Surrogate-model predictions for possibly hypothetical materials.

According to ML-r2SCAN+rVV10, aragonite-type NdBO<sub>3</sub> (101) on monoclinic HfZrO<sub>4</sub> (10-2) [ferroelectric hafnia (210)] (remark: this method failed a lab check) has a work of separation per unit area of 1.77 J/m2.

According to ML-r2SCAN+rVV10, cubic TiN (100) on A15 Nb<sub>3</sub>Te (100) (remark: this method failed a lab check) has a work of separation per unit area of 2.31 J/m2.

According to an ML model of a dielectric-dependent hybrid + spin-orbit coupling, β-Al0.5In0.25Ga1.25O3/β-Al0.75In0.25GaO3 on β-Al0.25In0.25Ga1.5O3(010) (remark: this method failed a lab check) has a CBM of β-Al<sub>0.75</sub>In<sub>0.25</sub>GaO<sub>3</sub> relative to β-Al<sub>0.5</sub>In<sub>0.25</sub>Ga<sub>1.25</sub>O<sub>3</sub> of 0.28 eV.

According to ML-r²SCAN, Zr<sub>12</sub>WAl<sub>3</sub> [Pmmm] has a plasma energy of 2.53 eV.